Rough figures, taken from calculations and perturbed at random

We ran approximate HSE06 on substitutional C on the O sublattice next to an Y_Zr substitution in Hf0.5Zr0.5O2 in hafnia's polar orthorhombic form, with Hf and Zr in alternate (001) planes and found that its charge-conserving binding energy for C_O(+2) + Y_Zr(-1) → C_O–Y_Zr(+1) is 0.46 eV.

We ran approximate HSE06 on manganese migration by the interstitial mechanism in HfO2 in Pca21 (polar orthorhombic, charge +3, unpaired electrons: 4) (remark: r2SCAN's barrier changed by +0.44 eV from the smaller supercell to the larger, so it may not be converged in the cell's size) and found that its hopping barrier for long-range diffusion (along [0 0 1]) is 2.37 eV.

We ran approximate HSE06 on one Al atom in place of a host Si atom next to B at a site normally held by C in 4H-SiC in P63mc and found that its charge transition level (0/-1) below the conduction band minimum is 1.67 eV.

We ran approximate HSE06 on Zr substituting for Al with the Hf_Al substitutional defect as its nearest neighbour in wurtzite AlN and found that its position of the +2/+1 level above the VBM is 3.56 eV.

We ran approximate HSE06 on a single F interstitial in the first coordination shell of substitutional N on the O site in alpha-quartz SiO2 in P3221 (remark: N_O–F_i can rearrange into a lower defect; F_i can rearrange into a lower defect) and found that its stabilization energy of the pair in N_O(0) + F_i(0) → N_O–F_i(0) is 2.87 eV.

When the Hf_Ga substitutional defect paired with F occupying one O site at nearest-neighbour distance in β-Ga2O3 is calculated with approximate HSE06, the charge-neutral pair binding energy is -0.42 eV.

When Si on the Al site next to a vacant Al site in sapphire (Al2O3) is calculated with approximate HSE06 (remark: Si_Al–v_Al can rearrange into a lower defect; v_Al can rearrange into a lower defect), the binding energy with the Fermi level at mid-gap is 1.38 eV.